Crystal & Symmetry & Case & Functional & Remark & Result \\
\hline
NbAl3 on H-terminated diamond(111) & - & - & ML-r²SCAN with HSE06 band edges & this method failed a lab check & Schottky barrier to the conduction band 4.77 eV \\
BaSc$_{2}$(SeO$_{3}$)$_{4}$ & No. 2 & Ba vacancy migration, ion charge: 2, path: the easiest & ML-r²SCAN on a learned potential's paths & - & migration barrier 0.97 eV \\
VZrBr6 & P-1 & - & ML-HSE06 & - & electronic dielectric constant 4.00 \\
Nb4MoSe10 & R3m & - & ML-r²SCAN+rVV10 & - & bulk modulus 46.9 GPa \\
RaPb$_{2}$ & No. 164 & - & ML-r2SCAN & - & predicted energy gap 0.00 eV \\
triclinic erbium copper sulfide (ErCu₃S₃) & P1̄, triclinic & - & ML-r2SCAN & - & electronic dielectric permittivity ε$_{el}$ (r2SCAN meta-GGA) 8.8 \\
MgSb$_{3}$O$_{8}$ & No. 15 & - & ML-HSE06 & - & predicted energy gap 0.00 eV \\
Al$_{2}$SiO$_{5}$ & No. 58 & - & ML-r2SCAN & - & electronic dielectric constant 2.63 \\
single-layer MoS$_{2}$ supported on Cd(0001) & - & - & ML-r²SCAN+rVV10 with HSE06 band edges & this method failed a lab check & Schottky barrier to the conduction band 0.23 eV \\
Mg8Se7Te & F-43m & interstitial Se & ML-r²SCAN with HSE06 band edges & further charges may be stable & E(0/1+) - E$_{VBM}$ 0.50 eV \\
PbTiO$_{3}$/LaYO$_{3}$ heterojunction, strained to PrScO$_{3}$ (001) & - & - & an ML model of a dielectric-dependent hybrid + SOC & this method failed a lab check & barrier height for electrons going from PbTiO$_{3}$ to LaYO$_{3}$ 3.49 eV \\
ordered CdTe$_{0.25}$S$_{0.75}$ & No. 215 & - & ML-r²SCAN+rVV10 & - & average linear thermal expansivity at T = 300 K 3.6 ppm/K \\
YPtLi$_{4}$ & No. 160 & - & ML-r2SCAN & - & modulus of elasticity in shear 13.7 GPa \\
Rb2NaCrCl6 & P-3m1 & - & ML-r²SCAN+U+rVV10 & - & conduction-band effective mass 4.4 m_e \\
NiAlF$_{5}$ & No. 71 & - & ML-HSE06 & - & predicted energy gap 6.25 eV \\
La$_{7}$MgBi$_{4}$N$_{2}$ & No. 11 & - & ML-r2SCAN & - & E$_{form}$ -1.18 eV atom⁻¹ \\
KBaScMoO$_{6}$ & No. 131 & - & ML-r2SCAN & - & bulk modulus 157 GPa \\
cubic zirconium vanadate & No. 205 & Sn$_\text{V}$ & an ML model of the study of a defect (r²SCAN, against HSE06's band edges) & further charges may be stable & defect formation energy at mid-gap under the most favorable growth conditions 2.51 eV \\
GeSe(001)/Ge(111) heterointerface & - & - & ML-r²SCAN+rVV10 with HSE06 band edges & - & barrier height for holes going from GeSe to Ge -0.62 eV \\
MgInAlSe$_{4}$ & No. 82 & - & ML-r²SCAN and r²SCAN+rVV10 & - & static dielectric constant κ 8.3 \\
(0001) HfTiCr surface & No. 164 & - & ML-r2SCAN & - & work function Φ 3.42 eV \\
amorphous Hf70Zn15La15 oxide & - & - & ML-r2SCAN & a learned potential made the glass & static relative permittivity ε$_{r}$ 19.8 \\
TbFe2AsO6 & Pnma & - & ML-r²SCAN+U & without LO-TO splitting & highest-frequency Γ mode without LO–TO splitting 749 1/cm \\
RbNaMg2P2 & P2/c & - & ML-r²SCAN+rVV10 & - & m$_{h}$* 1.04 m_e \\
LiZn(100)/Hg$_{2}$GeSe$_{4}$(001) contact & - & - & ML-r²SCAN+rVV10 with HSE06 band edges & this method failed a lab check & Schottky barrier to the conduction band -0.04 eV \\
Ac(BH$_{4}$)$_{2}$ & No. 166 & - & ML-r2SCAN & - & predicted energy gap 0.00 eV \\
La2Te3O12 & C2/c & - & ML-r2SCAN & - & predicted energy gap 2.84 eV \\
bismuth(III) selenide & No. 12 & Sb$_\text{Se}$ & ML-HSE06 & further charges may be stable & E(0/1+) - E$_{VBM}$ 0.67 eV \\
monolayer WSi2N4 on Os(0001) & - & - & ML-r²SCAN+rVV10 & - & rigid work of separation 0.45 J m⁻² \\
Sn$_{3}$Te$_{2}$S$_{4}$ & No. 58 & - & ML-r²SCAN+rVV10 & - & bulk modulus 29.0 GPa \\
Sr$_{4}$H$_{22}$C$_{40}$Cl$_{4}$O$_{5}$ & No. 2 & - & ML-r²SCAN+rVV10 & - & E$_{form}$ -0.55 eV atom⁻¹ \\
P42/mnm SnO2(100) on F-43m ZnTe(100) & - & - & ML-r²SCAN+rVV10 with HSE06 band edges & - & barrier height for holes going from SnO$_{2}$ to ZnTe -3.16 eV \\